Task: estimate the ML-DFT-r2SCAN result for SrZn3O4 (space group Cmc21, no. 36).
Answer: static dielectric constant 10.8

Q: What does ML-r2SCAN and PBEsol give for Ca2SiO4 (space group I4/mmm)?
A: The static dielectric constant is 14.9.

Task: estimate the ML-DFT-HSE06 result for magnesium titanate (space group P-3, no. 147).
Answer: static dielectric constant 18.0

Task: estimate the ML-DFT-r2SCAN result for Ba2ZnHfS5 (space group Cmc21).
Answer: static dielectric constant 22.2

Task: estimate the ML-HSE06+D3 result for Au3Sc5O12 (space group Ia-3d, no. 230).
Answer: static dielectric constant 14.8

Task: estimate the ML-DFT-r2SCAN result for K2Cu2ZrS4 (space group Fddd, no. 70).
Answer: static dielectric constant 8.8

Task: estimate the ML-DFT-r2SCAN result for MnH4C8O4 (space group P-3m1, no. 164).
Answer: static dielectric constant 4.81

Task: estimate the ML-r2SCAN+U and HSE06 result for Na4SrBe3As4O16 (space group P2/c, no. 13).
Answer: static dielectric constant 7.8

Task: estimate the ML-r2SCAN+U result for LaTaO3(TeO3) (space group P-1, no. 2).
Answer: static dielectric constant 17.7

Task: estimate the ML-DFT-r2SCAN result for CaBVO5 (space group P-1).
Answer: static dielectric constant 17.0

Q: What does ML-r2SCAN and r2SCAN+rVV10 give for ordered Mg0.5Cd0.5Se (space group Pmc21, no. 26)?
A: The static dielectric constant is 8.0.

Task: estimate the ML-DFT-r2SCAN result for La2GeS5 (space group P21/c, no. 14).
Answer: static dielectric constant 15.9

Task: estimate the ML-DFT-r2SCAN result for ordered Sr0.8Ca1.2SbAsO7 (space group P-1, no. 2).
Answer: static dielectric constant 12.9

Task: estimate the ML-r2SCAN and r2SCAN+rVV10 result for SrLu2O4 (space group R-3m).
Answer: static dielectric constant 16.4

Task: estimate the ML-DFT-r2SCAN result for C16H16N2 (space group P21/c, no. 14).
Answer: static dielectric constant 3.85

Task: estimate the ML-DFT-r2SCAN result for Ca3HgO4 (space group Pmn21, no. 31).
Answer: static dielectric constant 9.7

Q: What does ML-DFT-r2SCAN give for Ca2AlGeN (space group P21/m, no. 11)?
A: The static dielectric constant is 22.0.

Task: estimate the ML-r2SCAN+U and HSE06 result for Te2FeNbO6 (space group R3, no. 146).
Answer: static dielectric constant 20.5

Task: estimate the ML-DFT-r2SCAN result for CoSi3P3 (space group P21).
Answer: static dielectric constant 19.5

Q: What does ML-DFT-r2SCAN give for Ca2Mg2CdO5 (space group C2, no. 5)?
A: The static dielectric constant is 15.5.

Q: What does ML-DFT-r2SCAN give for BaI2F8 (space group I-4, no. 82)?
A: The static dielectric constant is 8.5.

Task: estimate the ML-DFT-r2SCAN result for Sr2PtO4 (space group Pbam, no. 55).
Answer: static dielectric constant 11.4

Q: What does ML-r2SCAN and r2SCAN+rVV10 give for Ca3Be3Te2Se4 (space group Pmmm, no. 47)?
A: The static dielectric constant is 10.4.

Q: What does ML-DFT-r2SCAN give for ordered Tm2Se1.5S1.5 (space group I213, no. 199)?
A: The static dielectric constant is 15.3.